Surrogate-model predictions

the cubic TmAu(100)/rhombohedral Ca$_{2}$PI(10-14) interface was studied in ML-estimated r2SCAN+rVV10 (remark: this method failed a lab check: work of separation), where its work of separation equals 1.2 J/m².

the cubic La(111)/hexagonal BeO(11-20) interface was studied in ML-estimated r2SCAN+rVV10 (remark: this method failed a lab check: work of separation), where its work of separation equals 1 J/m².

the orthorhombic Te$_{2}$SO$_{7}$(010)/rhombohedral Ca$_{2}$PI(10-14) interface was studied in ML-estimated r2SCAN+rVV10, where its work of separation equals 0.3 J/m².

Within ML-estimated r2SCAN+rVV10, a film of Zr(0001) on WC-terminated W$_{2}$C(110) (ζ-Fe2N type) (remark: this method has passed no lab check, and failed one on pairs that react) is found to have a work of separation of 5.2 J/m².

Within ML-estimated r2SCAN+rVV10, Fm-3m AgBr(100) on C2/m Al2O3(100) is found to have a work of separation of 0.4 J/m².

Within ML-estimated r2SCAN+rVV10, the cubic RuAl(110)/cubic Au(111) interface is found to have a work of separation of 3 J/m².

Within ML-estimated r2SCAN+rVV10, Fm-3m SrS(100) on Pa-3 PtAs2(100) is found to have a work of separation of 0.6 J/m².

Within ML-estimated r2SCAN+rVV10, R-3 La4Ti3O12(10-14) on P4/nmm LiOH(001) is found to have a work of separation of 0.6 J/m².

the cubic Co(110)/rhombohedral BaSiF$_{6}$(10-10) interface was studied in ML-estimated r2SCAN+rVV10 (remark: this method failed a lab check: work of separation), where its work of separation equals 0.3 J/m².

Within ML-estimated r2SCAN+rVV10, Pm-3m CoGa(110) on P63/mmc Zr(0001) is found to have a work of separation of 4 J/m².

the cubic Pb(111)/cubic Pd$_{13}$Te$_{3}$(100) interface was studied in ML-estimated r2SCAN+rVV10, where its work of separation equals 2.3 J/m².

the cubic Co(110)/tetragonal Ba$_{2}$ZrS$_{4}$(001) interface was studied in ML-estimated r2SCAN+rVV10 (remark: this method failed a lab check: work of separation), where its work of separation equals 1.3 J/m².